Machine-learning estimates:

Calculations on Ti7C9 [C2/m] with ML-r2SCAN yield a modulus of rigidity of 168 GPa.
Calculations on Ga3LuO6 [Imm2] with ML-HSE06 yield a predicted energy band gap of 4.18 eV.
Calculations on amorphous Co67P33 with ML-r2SCAN (remark: a learned potential made the glass; the modulus is about 15% above a fully relaxed glass's) yield a Young's modulus E of 178 GPa.
Calculations on ordered Zn0.5Cd0.5Hg2S2O [Cm] with ML-r2SCAN yield a bulk modulus of 65 GPa.